Estimates for ideal, clean interfaces

With estimated r2SCAN+rVV10, we obtain for the NbAu2(11-20)/Pd3Sn(100) interface a work per unit area to separate the interface into two free surfaces of 3.7 J m⁻².
Calculations on In(101) on a SrO-terminated cubic perovskite-type SrTiO3(001) substrate with estimated r2SCAN+rVV10 (remark: this method failed a lab check: a work of adhesion's change between two substrates) yield a reversible work per unit area to separate the interface into two free surfaces of 0.6 J m⁻².
Calculations on the LaRh(010)/TaO2(100) interface with estimated r2SCAN+rVV10 yield a work per unit area to separate the interface into two free surfaces of 1.4 J m⁻².
With estimated r2SCAN+rVV10, we obtain for the Nb3Se4(11-20)/V3Sb(111) interface a work per unit area to separate the interface into two free surfaces of 2.2 J m⁻².
Calculations on the NiSi(001)/Pb(100) interface with estimated r2SCAN+rVV10 yield a work per unit area to separate the interface into two free surfaces of 1.6 J m⁻².
With estimated r2SCAN+rVV10, we obtain for the rhombohedral Ga2O3(0001)/cubic GeTe(111) interface a work per unit area to separate the interface into two free surfaces of 0.7 J m⁻².
Calculations on the MnIr(110)/Ba2ZnSb2(011) interface with estimated r2SCAN+rVV10 (remark: this method failed a lab check: work of separation) yield a work per unit area to separate the interface into two free surfaces of 2.1 J m⁻².
Calculations on the TaB(001)/ScB12(111) interface with estimated r2SCAN+rVV10 yield a work per unit area to separate the interface into two free surfaces of 5.4 J m⁻².
Calculations on the TaB2(10-11)/Sm2O2Te(101) interface with estimated r2SCAN+rVV10 (remark: this method failed a lab check: work of separation) yield a work per unit area to separate the interface into two free surfaces of 1.1 J m⁻².
With estimated r2SCAN+rVV10, we obtain for the NiF2(100)/GeS(100) interface a work per unit area to separate the interface into two free surfaces of 0.3 J m⁻².
Calculations on the Ta2N(10-10)/Ti2AlN(0001) interface with estimated r2SCAN+rVV10 yield a work per unit area to separate the interface into two free surfaces of 4.5 J m⁻².
Calculations on Sr(001) on VN(110) (rock salt structure) with estimated r2SCAN+rVV10 (remark: this method has passed no lab check, and failed one on pairs that react) yield a reversible work per unit area to separate the interface into two free surfaces of 2.2 J m⁻².
With estimated r2SCAN+rVV10, we obtain for the LaSe(100)/Pt(100) interface a work per unit area to separate the interface into two free surfaces of 3.2 J m⁻².
With estimated r2SCAN+rVV10, we obtain for Immm Ti3B4(001) on Pm-3m NdB6(111) a work per unit area to separate the interface into two free surfaces of 2.6 J m⁻².
With estimated r2SCAN+rVV10, we obtain for Pb(001) on a FeSi-type CoSi(001) substrate (remark: this method has passed no lab check, and failed one on pairs that react) a reversible work per unit area to separate the interface into two free surfaces of 1.5 J m⁻².
Calculations on P-31c Ti3O(10-10) on I-42m Cu2ZnGeS4(103) with estimated r2SCAN+rVV10 (remark: this method failed a lab check: work of separation) yield a work per unit area to separate the interface into two free surfaces of 3.3 J m⁻².
Calculations on P-6m2 WC(10-11) on Pmmn Ag3Sn(100) with estimated r2SCAN+rVV10 yield a work per unit area to separate the interface into two free surfaces of 2.8 J m⁻².
Calculations on Pbam Ru5Si3(110) on F-43m GaAs(110) with estimated r2SCAN+rVV10 (remark: this method failed a lab check: work of separation) yield a work per unit area to separate the interface into two free surfaces of 2.5 J m⁻².
With estimated r2SCAN+rVV10, we obtain for the ZnSe(110)/SmSI(0001) interface a work per unit area to separate the interface into two free surfaces of 0.2 J m⁻².
With estimated r2SCAN+rVV10, we obtain for Pnma Ni3B(011) on C2221 BaNb2O6(010) (remark: this method failed a lab check: work of separation) a work per unit area to separate the interface into two free surfaces of 1.4 J m⁻².
With estimated r2SCAN+rVV10, we obtain for the Cu2CdSiSe4(010)/Bi2O2Se(101) interface a work per unit area to separate the interface into two free surfaces of 0.4 J m⁻².
With estimated r2SCAN+rVV10, we obtain for the Pt3Si(110)/V3Sb(110) interface a work per unit area to separate the interface into two free surfaces of 5.3 J m⁻².
With estimated r2SCAN+rVV10, we obtain for the ZrB12(100)/Gd2BiO2(101) interface a work per unit area to separate the interface into two free surfaces of 2.2 J m⁻².
With estimated r2SCAN+rVV10, we obtain for the Ir3Ge7(110)/TiW(110) [bcc (110)] interface a work per unit area to separate the interface into two free surfaces of 3.9 J m⁻².
With estimated r2SCAN+rVV10, we obtain for the Pd(100)/Ba2NF(10-14) interface (remark: this method failed a lab check: work of separation) a work per unit area to separate the interface into two free surfaces of 1.7 J m⁻².
With estimated r2SCAN+rVV10, we obtain for the SrMg(100)/VFeSb(100) interface (remark: this method failed a lab check: work of separation) a work per unit area to separate the interface into two free surfaces of 2.2 J m⁻².
With estimated r2SCAN+rVV10, we obtain for I-4 ZnIn2Te4(100) on P63cm GdInO3(10-10) a work per unit area to separate the interface into two free surfaces of 0.8 J m⁻².
Calculations on the Pt(110)/TaNi2(001) interface with estimated r2SCAN+rVV10 yield a work per unit area to separate the interface into two free surfaces of 5 J m⁻².
With estimated r2SCAN+rVV10, we obtain for Pna21 CdP2(100) on P43212 SiO2(001) a work per unit area to separate the interface into two free surfaces of 1.8 J m⁻².
Calculations on the Na(100)/Ti2GaC(0001) interface with estimated r2SCAN+rVV10 yield a work per unit area to separate the interface into two free surfaces of 1.3 J m⁻².
With estimated r2SCAN+rVV10, we obtain for the NbGe2(0001)/GaPO4(0001) interface (remark: this method failed a lab check: work of separation) a work per unit area to separate the interface into two free surfaces of 2.2 J m⁻².
With estimated r2SCAN+rVV10, we obtain for Cu(111) on a rutile-type SnO2(100) substrate (remark: this method failed a lab check: a work of adhesion's change between two substrates) a reversible work per unit area to separate the interface into two free surfaces of 1.3 J m⁻².